Q: What does ML-r2SCAN+rVV10 with HSE06 band edges give for the Sb(01-12)/ML ZrSe2 junction (remark: this method failed a lab check)?
A: The electron barrier is 0.23 eV.

Q: What does ML-r2SCAN+rVV10 with HSE06 band edges give for the Pt(110)/ML BiOBr junction (remark: this method failed a lab check)?
A: The electron barrier is -0.24 eV.

Q: What does ML-r2SCAN+rVV10 with HSE06 band edges give for the Fe(110)/ML α-In2Se3 (tetrahedral In down) junction (remark: this method failed a lab check)?
A: The electron barrier is 0.36 eV.

Q: What does ML-r2SCAN+rVV10 with HSE06 band edges give for the NiSi2(111)/ML ZrS2 junction (remark: this method failed a lab check)?
A: The electron barrier is 0.41 eV.

Q: What does ML-r2SCAN+rVV10 with HSE06 band edges give for the Cr(110)/ML SnSe junction (remark: this method failed a lab check)?
A: The electron barrier is 0.78 eV.

Q: What does ML-r2SCAN+rVV10 with HSE06 band edges give for the VS2/ML HfSe2 junction (remark: this method failed a lab check)?
A: The electron barrier is 0.77 eV.

Task: estimate the ML-r2SCAN+rVV10 with HSE06 band edges result for the Pd(110)/ML α-In2Se3 (octahedral In down) junction (remark: this method failed a lab check).
Answer: electron barrier -0.22 eV

Q: What does ML-r2SCAN+rVV10 with HSE06 band edges give for monolayer PtTe2 on ZrTe2 (remark: this method failed a lab check)?
A: The electron barrier is 0.88 eV.

Q: What does ML-r2SCAN+rVV10 with HSE06 band edges give for the VTe2/ML PtTe2 junction (remark: this method failed a lab check)?
A: The electron barrier is 0.75 eV.

Task: estimate the ML-r2SCAN+rVV10 with HSE06 band edges result for monolayer ZrSe3 on TaSe2 (remark: this method failed a lab check).
Answer: electron barrier 0.90 eV

Task: estimate the ML-r2SCAN+rVV10 with HSE06 band edges result for monolayer phosphorene on Fe(110) (remark: this method failed a lab check).
Answer: electron barrier 0.60 eV

Q: What does ML-r2SCAN+rVV10 with HSE06 band edges give for the TaSe2/ML α-In2Se3 (tetrahedral In down) junction (remark: this method failed a lab check)?
A: The electron barrier is 1.29 eV.